A fitted model's guesses for known or invented materials:

amorphous (Al2O3)0.475(ZnO)0.361(In2O3)0.164 by ML-r2SCAN+rVV10 (remark: a learned potential made the glass) => elastic modulus 125 GPa
Ba4Mn3TiO12 (space group R-3m, rhombohedral) by ML-DFT-HSE06 => estimated bandgap 3.6 eV
Mg0.875Cd0.125S/ZnSe0.5625S0.4375 interface, pseudomorphic on GaAs(001) by ML-HSE06 + spin-orbit coupling (remark: this method failed a lab check) => VBM of Cd0.125Mg0.875S relative to ZnS0.4375Se0.5625 -1.3 eV
Li2MgPtTi2O8 (space group P-1, triclinic) by ML-DFT-r2SCAN => CBM effective mass 2.1 mₑ
Ti3B4 (001) grown on Cu2O (110) by ML-r2SCAN+rVV10 (remark: this method failed a lab check) => work of separation (WoS) 3.9 J m-2
Ba6Sr4Hf5O20 (space group P1, triclinic), temperature: 300 by ML-DFT-r2SCAN => isotropic average of the lattice thermal conductivity tensor at 300 K without isotopic disorder (phonon Boltzmann equation, r2SCAN meta-GGA) 1.6 W/(m K)
Ca3GeO5 (space group P21, monoclinic) by ML-DFT-r2SCAN (remark: without LO-TO splitting) => highest phonon wavenumber at q = 0 (without LO–TO splitting) 793 cm⁻¹
Cr7Mo (space group Im-3m, cubic), Mo/Cr site exchange, charge: 0 by ML-DFT-r2SCAN => energy required to interchange two atoms on nearby lattice sites 0.0 eV
GaSb0.5625P0.4375/Ga0.6875In0.3125As interface, pseudomorphic on GaAs(001) by ML-HSE06 + spin-orbit coupling (remark: this method failed a lab check) => CBM of In0.3125Ga0.6875As relative to GaP0.4375Sb0.5625 -0.6 eV
ZrRh4Zn2In (space group P4/mmm, tetragonal) by ML-DFT-r2SCAN => formation enthalpy -0.7 eV per atom
Zn6As2IBr4F (space group Pm, monoclinic) by ML-DFT-HSE06 => estimated bandgap 2.3 eV
D03 Fe3Al, Al/Fe site exchange, charge: 0 by ML-DFT-r2SCAN => energy required to interchange two atoms on nearby lattice sites -0.1 eV